Estimates from a network trained on simulations for materials that may not exist

ML-r²SCAN gives rhombohedral vanadium iron silicide V₃Fe₂Si₂ (No. 160) a ρλ product along the best axis of 41 ×10⁻¹⁶ Ω m².
ML-r²SCAN predicts that hexagonal PdCu₂Au₃Y₃ intermetallic (No. 189) has a ρλ product along the best axis of 12 ×10⁻¹⁶ Ω m².
ML-r²SCAN predicts that tetragonal MnZn₂Ni₇Mo₂ intermetallic (No. 139) has a ρλ product along the best axis of 11 ×10⁻¹⁶ Ω m².
ML-r²SCAN gives tetragonal Ti₂FeCu₂AuZn₂ (No. 115) a ρλ product along the best axis of 14 ×10⁻¹⁶ Ω m².
ML-r²SCAN predicts that tetragonal P₂NiGa (No. 139) has a ρλ product along the best axis of 13 ×10⁻¹⁶ Ω m².
ML-r²SCAN+rVV10 predicts that monoclinic bismuth tin sulfide Bi₃SnS₆ (No. 11) has a ρλ product along the best axis of 48 ×10⁻¹⁶ Ω m².
ML-r²SCAN predicts that ClTaC (Pmmn) has a ρλ product along the best axis of 24 ×10⁻¹⁶ Ω m².
ML-r²SCAN gives CaLaNp2SnPt4 (R3) a ρλ product along the best axis of 32 ×10⁻¹⁶ Ω m².
ML-r²SCAN gives monoclinic Sr₄Rh₂Ga₃ intermetallic (No. 12) a ρλ product along the best axis of 19 ×10⁻¹⁶ Ω m².
ML-r²SCAN predicts that monoclinic indium chromium telluride In₆CrTe₃ (No. 11) has a ρλ product along the best axis of 47 ×10⁻¹⁶ Ω m².
ML-r²SCAN gives Co3Ga (Cmcm) a ρλ product along the best axis of 8 ×10⁻¹⁶ Ω m².
ML-r²SCAN gives orthorhombic yttrium copper tin germanide Y₂CuSnGe (No. 59) a ρλ product along the best axis of 18 ×10⁻¹⁶ Ω m².
ML-r²SCAN gives tetragonal CaNbPd₆ intermetallic (No. 123) a ρλ product along the best axis of 25 ×10⁻¹⁶ Ω m².
ML-r²SCAN gives monoclinic PdGeY (No. 14) a ρλ product along the best axis of 24 ×10⁻¹⁶ Ω m².
ML-r²SCAN gives orthorhombic Ca₂Mg₅Ag₅ intermetallic (No. 47) a ρλ product along the best axis of 10 ×10⁻¹⁶ Ω m².
ML-r²SCAN predicts that monoclinic bismuth fluoride Bi₅F (No. 8) has a ρλ product along the best axis of 66 ×10⁻¹⁶ Ω m².
ML-r²SCAN gives MgHf2Fe2Cu2In (P-4m2) a ρλ product along the best axis of 17 ×10⁻¹⁶ Ω m².
ML-r²SCAN predicts that orthorhombic EuSiCa₄ (No. 63) has a ρλ product along the best axis of 96 ×10⁻¹⁶ Ω m².
ML-r²SCAN gives tetragonal molybdenum rhodium silicide MoRhSi (No. 129) a ρλ product along the best axis of 18 ×10⁻¹⁶ Ω m².
ML-r²SCAN gives monoclinic platinum boride PtB (No. 14) a ρλ product along the best axis of 21 ×10⁻¹⁶ Ω m².
ML-r²SCAN predicts that monoclinic Nb₃Ga₃Ni₃SnPd₂ (No. 8) has a ρλ product along the best axis of 23 ×10⁻¹⁶ Ω m².
ML-r²SCAN gives Mg14HfNb (P-1) a ρλ product along the best axis of 17 ×10⁻¹⁶ Ω m².
ML-r²SCAN predicts that tetragonal Ca₁₅Sc₂Pt₃Au₁₀ intermetallic (No. 123) has a ρλ product along the best axis of 15 ×10⁻¹⁶ Ω m².
ML-r²SCAN gives SrMgSi (Pnma) a ρλ product along the best axis of 422 ×10⁻¹⁶ Ω m².
ML-r²SCAN gives rhombohedral SrMg₁₀SnRu₄ intermetallic (No. 160) a ρλ product along the best axis of 23 ×10⁻¹⁶ Ω m².
ML-r²SCAN predicts that orthorhombic TeZr₁₄Nb (No. 38) has a ρλ product along the best axis of 22 ×10⁻¹⁶ Ω m².
ML-r²SCAN predicts that orthorhombic YSc₃Mg₂ intermetallic (No. 26) has a ρλ product along the best axis of 22 ×10⁻¹⁶ Ω m².
ML-r²SCAN predicts that tetragonal In₂Zn₉Ga intermetallic (No. 123) has a ρλ product along the best axis of 7 ×10⁻¹⁶ Ω m².
ML-r²SCAN gives monoclinic Ti₄SNF₂ (No. 8) a ρλ product along the best axis of 15 ×10⁻¹⁶ Ω m².
ML-r²SCAN predicts that La3Pb5 (Cmcm) has a ρλ product along the best axis of 26 ×10⁻¹⁶ Ω m².
ML-r²SCAN gives orthorhombic Mn₅In intermetallic (No. 65) a ρλ product along the best axis of 12 ×10⁻¹⁶ Ω m².
ML-r²SCAN gives orthorhombic Ba₃Ni₂Al₃ intermetallic (No. 63) a ρλ product along the best axis of 16 ×10⁻¹⁶ Ω m².